Approximate values from a learned model for known or invented materials (not calculations)

crystal, space group, case, functional, remark, result
FePd6In, Pnnm, -, ML-r²SCAN, -, permittivity at 633 nm (ε1) -10
Ca3V2CoCl3O9, "P-1, #2", temperature: 300 K, ML-r²SCAN, -, lattice thermal diffusivity 0.7 mm²/s
AuIr2, "P2_1/c, #14", -, ML-r²SCAN, -, mean phonon frequency 129 cm-1
YIrGaAl4, P21/m, -, ML-r²SCAN, -, absorption of a small sphere in water (400 to 700 nm) 13 μm²/μm³
Sc2AgCu2, "P4/mbm, #127", -, ML-r²SCAN, -, mean interband ε2 from 800 to 2500 nm 38
K2AgAuBr6, "I4/mmm, #139", -, ML-r²SCAN+rVV10 shifted to the HSE06 gap, -, birefringence at long wavelengths 1.8
SbOF, "P2_12_12_1, #19", -, ML-r²SCAN+rVV10, -, mean sound speed 1.9 km/s
Fe15Cu5GeN2, "C2/m, #12", -, ML-r²SCAN, -, resistivity times mean free path along best axis 15 ×10⁻¹⁶ Ω m²
Li2CSiO2N2, "Pmn2_1, #31", -, ML-HSE, -, estimated least direct gap 6.1 eV
TbPd2Si2, "I4/mmm, #139", -, ML-r²SCAN, -, absorption of a small sphere in water (400 to 700 nm) 27 μm²/μm³
Tl2Pb2O5, "Pbam, #55", -, ML-r²SCAN, -, magnetic moment 0.00 μB/atom
Cd4Ca6O12Se, I-43m, -, ML-r²SCAN, -, largest shear d 12 pC/N
Sc2Pt2GeSi3, Cm, -, ML-r²SCAN, -, unscreened plasma energy of free electrons 3.3 eV
Ge7P3, P63mc, -, ML-r²SCAN, -, universal anisotropy index 0.5
Ni2Au3Zn4, C2/m, -, ML-r²SCAN, -, permittivity at 633 nm (ε2) 15
DyBiMoO6, "P312, #149", -, ML-r²SCAN + SOC, 4f levels left out, r2SCAN gap with the coupling 1.3 eV